Task: estimate the ML-DFT (r2SCAN) result for YCd (Pm-3m).
Answer: calculated density 6.41 g/cm^3

Task: estimate the ML-HSE06+D3 result for monoclinic Te8As21Se14S5 (Pc).
Answer: calculated density 5.48 g/cm^3

Q: What does ML-r2SCAN+rVV10 give for triclinic C24H36N2O4Se2 (P-1)?
A: The calculated density is 1.58 g/cm^3.

Task: estimate the ML-DFT (r2SCAN) result for tetragonal NaAl3Br2Se2 (P-4m2).
Answer: calculated density 3.14 g/cm^3